Crystal & Symmetry & Method & Static permittivity \\
\hline
potassium uranium tantalum oxide (K$_{4}$UTa$_{3}$O$_{12}$) & Im$\bar{3}$m & ML-r²SCAN+U & 50.4 \\
barium calcium magnesium arsenide (BaCaMgAs$_{2}$) & Cmc2$_{1}$ & ML-r²SCAN and r²SCAN+rVV10 & 15.8 \\
In$_{5}$Al$_{3}$(BO$_{3}$)$_{8}$ & R$\bar{3}$ & ML-r2SCAN & 8.8 \\
ordered In$_{0.25}$Sc$_{0.75}$N & P3m1 & ML-r2SCAN & 27.0 \\